Estimated by a model fitted to DFT

ML-estimated r2SCAN+rVV10 predicts that Ni(111) bonded to HfSi2(111) (remark: this method has passed no lab check, and failed one on pairs that react) has a work of separation of 4.1 J/m².
ML-estimated r2SCAN+rVV10 gives cubic Fe(110) on a cubic ScSb(100) substrate a work of separation of 2.4 J/m².